| compound | space group | theory | result |
|---|---|---|---|
| rhombohedral KInSe₂ | R-3m, No. 166 | ML-HSE06 | electronic part of the relative permittivity (εel) 5.83 |
| orthorhombic Cs₂K₄NaLiSi₄Ge₄ | P2₁2₁2₁, No. 19 | ML-r²SCAN | electronic part of the relative permittivity (εel) 6.14 |
| monoclinic Ba₂HgY₂Cu₂IrO₁₀ | C2/m, No. 12 | ML-r2SCAN and HSE06 | electronic part of the relative permittivity (εel) 4.69 |
| orthorhombic LaCeYSe₅ | F222, No. 22 | ML-HSE06 | electronic part of the relative permittivity (εel) 8.3 |
| Rb2CuCl3 | Pnma | ML-HSE06 | electronic part of the relative permittivity (εel) 2.70 |
| tetragonal Sr₃Hf₂O₇ | I4/mmm, No. 139 | ML-HSE06, on the structure from r2SCANh | ε∞ (HSE06) 3.69 |
| monoclinic CaIrF₆ | C2/m, No. 12 | ML-r²SCAN | electronic part of the relative permittivity (εel) 2.45 |
| triclinic C₁₆H₁₃ClO₂ | P1, No. 1 | ML-r²SCAN | electronic part of the relative permittivity at the r²SCAN level 2.95 |
| Zn8Cd7Te15 | Fmm2 | ML-r²SCAN | electronic part of the relative permittivity (εel) 7.75 |
| tetragonal Li₆PbS₅ | I4mm, No. 107 | ML-HSE06 | electronic part of the relative permittivity (εel) 5.24 |
| trigonal AcFePuO₆ | P312, No. 149 | ML-HSE06 | electronic part of the relative permittivity (εel) 4.75 |
| monoclinic Ca₆LaNiWO₁₁ | C2/m, No. 12 | ML-HSE06 | electronic part of the relative permittivity (εel) 3.94 |
| K6Al3I2O15 | P1 | ML-HSE06 | electronic part of the relative permittivity (εel) 2.52 |
| BaSrAsPF14 | I-4 | ML-HSE06 | electronic part of the relative permittivity (εel) 1.91 |
| orthorhombic Si₅Bi₄Au₆O₁₅ | Cmcm, No. 63 | ML-HSE06 | electronic part of the relative permittivity (εel) 5.26 |
| monoclinic GeSi₂S₆ | C2/c, No. 15 | ML-r²SCAN | electronic part of the relative permittivity (εel) 5.31 |
| monoclinic Na₃OF₅ | C2/m, No. 12 | ML-HSE06 | electronic part of the relative permittivity (εel) 1.86 |
| monoclinic Cs₃InO₃ | C2/m, No. 12 | ML-r²SCAN | electronic part of the relative permittivity (εel) 3.40 |
| triclinic La₂Al₄O₉ | P-1, No. 2 | ML-r²SCAN | electronic part of the relative permittivity at the r²SCAN level 3.26 |
| triclinic Cs₈Ca₄Tl₄Br₅Cl₁₅ | P-1, No. 2 | ML-r2SCAN and r2SCAN+rVV10 | electronic part of the relative permittivity (εel) 2.88 |
| monoclinic La₄N₂Se₂S | C2/m, No. 12 | ML-r²SCAN | electronic part of the relative permittivity (εel) 6.69 |
| monoclinic GaSnO₃ | P2₁, No. 4 | ML-r²SCAN | electronic part of the relative permittivity (εel) 4.56 |
| orthorhombic Fr₃Ba₃RhAu₃S₃F₉ | Cmme, No. 67 | ML-r²SCAN | electronic part of the relative permittivity (εel) 3.96 |
| triclinic GdSc₁₄TiO₂₄ | P1, No. 1 | ML-r²SCAN | electronic part of the relative permittivity at the r²SCAN level 4.53 |
| rhombohedral CaTi(SO₄)₃ | R3c, No. 161 | ML-HSE06 | electronic part of the relative permittivity (εel) 2.77 |
| rhombohedral ordered Ge₀.₁₂₅Si₀.₈₇₅C | R3m, No. 160 | ML-r²SCAN | electronic part of the relative permittivity at the r²SCAN level 6.72 |
| cubic Na₂Sn₂Se₃ | I2₁3, No. 199 | ML-HSE06 | electronic part of the relative permittivity (εel) 7.85 |
| orthorhombic SrTi₅O₁₁ | Pmma, No. 51 | ML-r²SCAN | electronic part of the relative permittivity (εel) 5.47 |
| orthorhombic Mg₇Be₁₅In₂O₂₄ | Pca2₁, No. 29 | ML-r²SCAN | electronic part of the relative permittivity at the r²SCAN level 3.49 |
| monoclinic Mn₄Co₄C₈Cl₃O₂₁ | P2₁/c, No. 14 | ML-HSE06 | electronic part of the relative permittivity (εel) 2.99 |
| monoclinic Ca₅Sn₂Ge₃O₁₅ | C2/c, No. 15 | ML-HSE06 | electronic part of the relative permittivity (εel) 3.26 |
| triclinic KPr₃Ge₄O₁₃ | P-1, No. 2 | ML-r²SCAN | electronic part of the relative permittivity at the r²SCAN level 3.34 |